Estimates for ideal, clean interfaces

We ran ML-estimated r2SCAN+rVV10 on Au(100)/PbSe(100) (remark: this method failed a lab check: work of separation) and found that its work of separation is 1.13 J m⁻².
When PdSi(011)/TbTe(100) is calculated with ML-estimated r2SCAN+rVV10, the work of separation is 1.45 J m⁻².
When Cu2SnTe3(101)/NaLuS2(0001) is calculated with ML-estimated r2SCAN+rVV10 (remark: this method failed a lab check: work of separation), the work of separation is 0.5 J m⁻².
We ran ML-estimated r2SCAN+rVV10 on Ba3P4(010)/LaAsTe(001) and found that its work of separation is 0.88 J m⁻².
We ran ML-estimated r2SCAN+rVV10 on Nd(0001)/MoO3(100) (remark: this method failed a lab check: work of separation) and found that its work of separation is 3.91 J m⁻².
We ran ML-estimated r2SCAN+rVV10 on NaTmS2(10-14)/tetragonal ZrO2(001) and found that its work of separation is 0.85 J m⁻².
When Ca(100)/Co2MnGa(100) is calculated with ML-estimated r2SCAN+rVV10, the work of separation is 2.59 J m⁻².
When I41/a ZrGeO4(001) on P-421m BaS3(001) is calculated with ML-estimated r2SCAN+rVV10, the work of separation is 0.52 J m⁻².
When Ta5B6(111)/Sr2Nb5O9(001) is calculated with ML-estimated r2SCAN+rVV10, the work of separation is 1.91 J m⁻².
When P6/mmm MgB2(10-11) on Pm-3m Ti3AlC(100) is calculated with ML-estimated r2SCAN+rVV10, the work of separation is 3.37 J m⁻².
When MgTiO3(0001)/Al5C3N(0001) is calculated with ML-estimated r2SCAN+rVV10, the work of separation is 0.94 J m⁻².
When Im-3m Na(111) on P4/mbm V3B2(110) is calculated with ML-estimated r2SCAN+rVV10, the work of separation is 1.71 J m⁻².
When Ba3SnO(110)/ScSi(010) is calculated with ML-estimated r2SCAN+rVV10, the work of separation is 0.7 J m⁻².
We ran ML-estimated r2SCAN+rVV10 on WTe2(001)/Pm(0001) and found that its work of separation is 1.88 J m⁻².
We ran ML-estimated r2SCAN+rVV10 on a Nb(110)/TaB(101) (CrB structure) stack (remark: this method has passed no lab check, and failed one on pairs that react) and found that its work of separation is 4.57 J m⁻².
We ran ML-estimated r2SCAN+rVV10 on MgI2(0001)/BaTe(100) and found that its work of separation is 0.21 J m⁻².
We ran ML-estimated r2SCAN+rVV10 on P-3m1 PtTe2(0001) on I-42d CdSnP2(110) (remark: this method failed a lab check: work of separation) and found that its work of separation is 0.42 J m⁻².
We ran ML-estimated r2SCAN+rVV10 on CuCl(110)/BaCO3(001) and found that its work of separation is 0.25 J m⁻².
We ran ML-estimated r2SCAN+rVV10 on a Fe(110)/Ti2N(111) (anti-rutile structure) stack (remark: this method has passed no lab check, and failed one on pairs that react) and found that its work of separation is 3.59 J m⁻².
When PdHg(101)/InTaO4(010) is calculated with ML-estimated r2SCAN+rVV10 (remark: this method failed a lab check: work of separation), the work of separation is 0.88 J m⁻².
When Cmcm ZrSi2(021) on Pnma IrGe(011) is calculated with ML-estimated r2SCAN+rVV10, the work of separation is 2.73 J m⁻².
When Pm-3m TiRu(110) on F-43m ScPtSb(110) is calculated with ML-estimated r2SCAN+rVV10 (remark: this method failed a lab check: work of separation), the work of separation is 3.81 J m⁻².
When Ru(0001)/TaSi2(0001) is calculated with ML-estimated r2SCAN+rVV10, the work of separation is 5.78 J m⁻².
When Ti5Te4(100)/ZrSiS(001) is calculated with ML-estimated r2SCAN+rVV10, the work of separation is 0.28 J m⁻².